Ca1 Mg6 S4 Se4 Sr1 (P-3m1)
functional: ML-r²SCAN and r²SCAN+rVV10
static dielectric constant: 10.2

As3 Ce2 F4 O12 P1 (P2_1/m)
functional: ML-r²SCAN and r²SCAN+rVV10
static dielectric constant: 10.0

BaSc2MoO7 (P21/c)
functional: ML-r²SCAN
static dielectric constant: 24.2

Bi2 Cl1 In1 O4 (P4/mmm)
functional: ML-r²SCAN
static dielectric constant: 25.1

Cs2Hf3O6(O2) (Cmcm)
functional: ML-HSE
static dielectric constant: 9.8

Mg1 Mo1 N4 Sr2 (Pmmn)
functional: ML-r²SCAN
static dielectric constant: 14.1

Am1 Mn1 Nb1 O6 Sr1 (Pc)
functional: ML-r²SCAN+U and HSE06
static dielectric constant: 28.3

Ac3 N4 O4 Sc9 Se8 (C2/m)
functional: ML-r²SCAN
static dielectric constant: 22.8

Cu1 F12 V2 (P-1)
functional: ML-r²SCAN+rVV10 and HSE06
static dielectric constant: 6.05

Mg3Cd2O5 (Cc)
functional: ML-r²SCAN
static dielectric constant: 7.9

Ca3 P4 (Fdd2)
functional: ML-r²SCAN
static dielectric constant: 16.1

Co1 La2 O4 (P1)
functional: ML-r²SCAN+U and HSE06
static dielectric constant: 26.2